Compound, Symmetry, System, Theory, Tunnelling percent of conductivity
LiGd4H3Cl8, Pm, at a temperature of 300 K, ML-r²SCAN, 9.6
Cu2CrO4, P2_1/c, at a temperature of 300 K, ML-r²SCAN+U, 16.3
HfTiS4, P-1, at 300 K, ML-r²SCAN, 5.4
HfZrO4, I4_1md, at a temperature of 300 K, ML-r²SCAN, 5.3
Ba3As2O6, I4/mmm, at a temperature of 300 K, ML-r²SCAN+U, 17.9
LaAlInN3, P-4m2, at a temperature of 300 K, ML-r²SCAN, 1.9
CoTc2O6, C2/m, at a temperature of 300 K, ML-r²SCAN+U+rVV10, 2.5
K3Rb3Te7, P4mm, at 300 K, ML-r²SCAN+rVV10, 20.8
Ca6HfO8, Fm-3m, at 300 K, ML-r²SCAN, 5.5
NaIr2Rh3S8, R3m, at a temperature of 300 K, ML-r²SCAN, 1.7
BaSrTeIrPdO10, C2221, at 300 K, ML-r²SCAN, 7.8
C11H18N6, P-1, at a temperature of 300 K, ML-r²SCAN, 21.2
NiSc2SbO6, R3, at a temperature of 300 K, ML-r²SCAN, 6.9
MnAsSe2Br, Pnma, at a temperature of 300 K, ML-r²SCAN+rVV10, 16.6
Ag2MnTe2, Ibam, at a temperature of 300 K, ML-r²SCAN+rVV10, 24.5
Hf4Ti3Sn2Te18, P-1, at a temperature of 300 K, ML-r²SCAN+rVV10, 9.2